Estimates, from a fitted model

# ML-estimated total thermal conductivity [W/m·K]; ML-estimated shear modulus [GPa]; ML-estimated formation enthalpy [eV/atom]
Eu₂SiO₅ 4.3 56 -3.44
VCoSn 11 69 -0.21
NaSmTe₂ 1.6 18 -1.51
Li₁.₉K₀.₁YLuF₈ 3.9 36 -4.04
Ga₂IrO₅ 7.0 77 -1.65
Ca(HSe)₂ 4.2 10 -0.92
Ba3NCl3 0.8 15 -2.24
Ti₃Sb₄O₁₂ 1.8 39 -2.33
Ca₂.₉₃Co₀.₀₇Al₂Si₃O₁₂H₀.₂₈ 5.8 110 -3.39
VMg₂Sb₂ 2.9 32 -0.41
BrN 2.0 4.3 0.23
Sn3Fe4 6.5 44 -0.04
TbMn₄Al₃O₁₀ 2.9 73 -2.90
K₃RbMnF₆ 1.3 19 -2.99
SiAg₂Se₃ 0.22 13 -0.34
La₂Cd(SeO₃)₄ 1.3 23 -1.86
MnFeO₃ 6.5 70 -1.87
Ca₄ErGa₃O₁₀ 2.6 49 -2.99
Sr₃Sn₀.₀₄Ge₀.₉₆O 0.9 35 -1.59
KGdSe2 2.3 23 -1.98
BeSb 15 53 -0.03
Na0.95Cu0.05GaTe2 0.9 11 -0.69
SrNiS₂ 2.1 29 -1.36
AgAs₂ (No. 14) 2.5 24 0.00